# Properties predicted by machine learning for materials that may not exist

Zn2CoAl (P4/mmm) / ML-DFT (r2SCAN) / calculated density 7.0 g cm⁻³
C7Li5BrO (P212121) / ML-r²SCAN+rVV10 / predicted smallest same-k valence-to-conduction gap with SOC 2.8 eV
La<sub>3</sub>AgO<sub>6</sub> (P-1) / ML-DFT (r2SCAN) / DOS effective mass m*<sub>DOS</sub> (holes) 5 m_e
CaNi<sub>2</sub>SiP (P4/nmm) / ML-DFT (r2SCAN) / absorptive part of the interband relative permittivity at 5 eV 7.4
Rb4EuP2S8 (Ibam) / ML-r²SCAN+rVV10 / Θ<sub>D</sub> from the first moment of the phonon DOS 380 K
Hf6Pd16Ga7 (Fm-3m) / ML-DFT (r2SCAN) / absorptive part of the interband relative permittivity at 1.25 eV 31
SrMg<sub>2</sub>As<sub>2</sub> (P-3m1) / ML-DFT (r2SCAN) / ∂E<sub>g</sub>/∂p -14 meV/GPa
PdCrSe<sub>3</sub> (P3) / ML-r²SCAN+rVV10 / absolute DOS spin polarization at E<sub>F</sub> 5 %